{"compound": "tetragonal Zr2TaNbGaGe", "space_group": "#127", "method": "ML-DFT-r2SCAN", "shear modulus [GPa]": 94}
{"compound": "interface between largely disordered ScSr and a-HfO2", "method": "ML-DFT-r2SCAN", "remark": "a learned potential made the glass", "unrelaxed work of separation [J/m²]": 3.57}